Crystal & Method & Remark & Formation energy [eV/atom] \\
\hline
amorphous As–Te–Se (6 at.% As, 46 at.% Te and 48 at.% Se) & ML-r2SCAN+rVV10 & a learned potential made the glass & 0.1 \\
amorphous Al79Si21 oxynitride with 43% N & ML-r2SCAN+rVV10 & a learned potential made the glass & -2.3 \\
amorphous Sb45In6Te31Se18 & ML-r2SCAN+rVV10 & a learned potential made the glass & -0.1 \\
amorphous Si61Ir17La15C7 oxide & ML-r2SCAN+rVV10 & a learned potential made the glass & -2.8 \\
amorphous As–Sb–Te (34 at.% As, 30 at.% Sb and 36 at.% Te) & ML-r2SCAN+rVV10 & a learned potential made the glass & 0.1 \\
amorphous Mo55Al45 oxynitride with 44% N & ML-r2SCAN+rVV10 & a learned potential made the glass & -1.9 \\
amorphous Sn–Se (9 at.% Sn and 91 at.% Se) & ML-r2SCAN+rVV10 & a learned potential made the glass & 0.0 \\
amorphous P55Sb6Ag33Se6 & ML-r2SCAN+rVV10 & a learned potential made the glass & 0.1 \\